formula; symmetry; method; enthalpy of formation [eV atom⁻¹]
Zn4Gd8Ca2P7; P212121; ML-r²SCAN; -1.25
Y6Al2O; Amm2; ML-r²SCAN; -0.88
MgCs2Br3Cl; Immm; ML-r2SCAN+rVV10; -2.05
KLiB2N2H10; P-1; ML-r2SCAN+rVV10; -0.42
Bi2PbPt; Fm-3m; ML-r2SCAN+rVV10; -0.08
Sc4Ba3; I4/mmm; ML-r²SCAN; 0.16
PtSn3C2S12; C2/m; ML-r2SCAN+rVV10; -0.20
Zn2AgSr3Ba3; P-62m; ML-r²SCAN; -0.11